Estimates from a network trained on simulations for known or invented materials:

Task: estimate the ML-r²SCAN result for rhombohedral Cs2KHf9Zr3N15 in No. 160.
Answer: Young modulus 237 GPa

Q: What does ML-r²SCAN give for tetragonal Zr2CuAs4 in No. 115?
A: The ε2^inter(1.5 eV) is 22.7.

Task: estimate the ML-r²SCAN shifted to the HSE06 gap result for Y9In5S21 in Cm.
Answer: c-axis refractive index at 589 nm 2.60

Task: estimate the ML-r²SCAN result for monoclinic Hf8Nb12CuPd3C6 in No. 14.
Answer: maximum local moment m_max 0.102 μ_B